## RhCu4 (#9)
ML-DFT-r2SCAN results
interconnect figure of merit ρλ: 11.5 ×10⁻¹⁶ Ω m²

## AgZr6Si2 (#191)
ML-DFT-r2SCAN results
ε_2 at 0.5 eV excluding the intraband (Drude) term: 68

## Sc10S9O6 (#62), at 300 K
ML-DFT-r2SCAN results
phonon thermal conductivity for a grain size of 100 nm: 2.31 W/m·K

## mercury(II) metavanadate (#12)
ML-DFT-r2SCAN results
energy separation between the two highest valence bands: 0.324 eV

## AgGa3AlTa2La3 (#12)
ML-DFT-r2SCAN results
plasma frequency along the direction where it is lowest: 1.74 eV

## AuBaS3 (001) surface (#4)
ML-r²SCAN+rVV10 results
half the trace of the surface stress tensor (tensile positive): 0.27 N/m

## GdFeSr2O5 (#36)
ML-r²SCAN+U results
phonon band centre: 281 1/cm

## TaCo6GaN2 (R3m)
ML-DFT-r2SCAN results
universal anisotropy factor A_U: 0.259